Q: What does ML-r²SCAN+rVV10 with HSE06 band edges give for Cu(001) on SrF2(111) (fluorite structure)?
A: The electron injection barrier is 3.39 eV.

Q: What does ML-HSE06 hybrid DFT give for K2NaLaBr6 (P2_1/c)?
A: The high-frequency dielectric constant ε∞ is 2.81.

Q: What does ML-r2SCAN meta-GGA give for HfSi2 on AlGaN2(10-10)?
A: The interface energy E_int is 0.70 J/m^2.

Q: What does ML-HSE06 with spin–orbit coupling give for the interface of In0.9375Al0.0625As0.75Sb0.25 with AlAsSb (Sb content 87.5%) on a (001) GaSb substrate (remark: this method failed a lab check)?
A: The ΔEc (AlAs0.125Sb0.875 relative to In0.9375Al0.0625As0.75Sb0.25) is 1.22 eV.

Task: estimate the ML-r²SCAN+rVV10 result for amorphous Ge29Sb9Se62 (remark: a learned potential made the glass).
Answer: modulus of elasticity in tension 18.6 GPa

Task: estimate the ML-r2SCAN meta-GGA result for amorphous Fe39B49Ta12 (remark: a learned potential made the glass).
Answer: energy of formation ΔEf -0.10 eV atom⁻¹

Task: estimate the ML model of a learned potential result for amorphous (TiO2)0.531(MgO)0.339(Sc2O3)0.13.
Answer: mass density (ρ) 4.00 g cm⁻³

Task: estimate the ML-r²SCAN+rVV10 result for a neutral vacancy on the antimony sublattice (V_Sb) in SbSe (P6_3/mmc) (antimony chemical potential at its upper limit).
Answer: formation enthalpy -0.14 eV

Task: estimate the ML-r²SCAN+rVV10 on a learned potential's paths result for interstitial antimony diffusion in Mo3Sb2Te3 (C2/m) (path: the easiest).
Answer: migration energy 0.50 eV

Task: estimate the ML-r²SCAN+D3 result for amorphous Ge10Sb10Se49S31 (remark: a learned potential made the glass).
Answer: predicted bandgap energy with band tails omitted 1.64 eV

Task: estimate the ML-r2SCAN meta-GGA result for Ag2HgSiS4 (Pc) (remark: without LO-TO splitting).
Answer: maximum zone-center phonon frequency (no LO-TO splitting) 504 cm⁻¹

Q: What does ML-r2SCAN meta-GGA give for Zn12Co3Ge2Rh21 (R-3)?
A: The unscreened plasma frequency is 3.78 eV.

Q: What does ML-r2SCAN meta-GGA give for crystalline AlW on amorphous ZrO2 with 4.5 O/nm² between them (remark: a learned potential made the glass)?
A: The unrelaxed interfacial separation energy per unit area is 3.45 J/m^2.

Q: What does ML-r2SCAN meta-GGA give for amorphous HfO2 with a crystalline Ti3WN4 metal gate (remark: a learned potential made the glass)?
A: The unrelaxed interfacial separation energy per unit area is 2.03 J/m^2.

Q: What does ML-r²SCAN+rVV10 give for single-layer HfSe2 contacted by Ru(11-20)?
A: The unrelaxed separation energy per unit area is 2.11 J/m^2.

Task: estimate the ML-r2SCAN meta-GGA result for TlNaZrF6 (P312).
Answer: me* 1.42 m₀

Task: estimate the ML-r²SCAN+rVV10 result for amorphous Al0.69Sc0.31O0.6N0.6 (remark: a learned potential made the glass).
Answer: modulus of elasticity in tension 172 GPa

Task: estimate the ML-HSE06 with spin–orbit coupling result for the interface of ZnTe with Zn0.1875Cd0.8125Se0.375Te0.625 on a (001) ZnTe substrate (remark: this method failed a lab check).
Answer: ΔEc (Zn0.1875Cd0.8125Se0.375Te0.625 relative to ZnTe) -0.96 eV

Q: What does ML-r2SCAN meta-GGA give for MgSeO4(100) surface (Cmmm)?
A: The surface energy σ is 0.55 J/m^2.

Q: What does ML-r²SCAN with HSE06's shift give for amorphous Zr57In16Se27 (remark: a learned potential made the glass; this method failed a lab check)?
A: The predicted E_Tauc is 2.41 eV.

Task: estimate the ML-r²SCAN+rVV10 result for AlInAs2(100) [zincblende (110)]/Zn2SiO4(21-31) (remark: this method failed a lab check).
Answer: ideal work of separation (W_sep) 1.41 J/m^2

Q: What does ML-r2SCAN meta-GGA give for Si4S2F12 (P2_1/c)?
A: The electronic contribution to the dielectric constant from r2SCAN is 2.07.

Q: What does ML-RPBE give for SrPd3P(001) surface (P4mm)?
A: The RPBE adsorption energy of OOH is 2.05 eV.

Task: estimate the ML-r2SCAN meta-GGA result for GdYO3 (P2_1/m).
Answer: static k value 12.6